Estimates for ideal, clean interfaces

{"formula": "TiAlN2(001) [rock salt (100)]/KMgF3(110)", "xc": "ML-predicted r2SCAN+rVV10", "remark": "this method failed a lab check: work of separation", "work of separation per unit area [J/m²]": 1.08}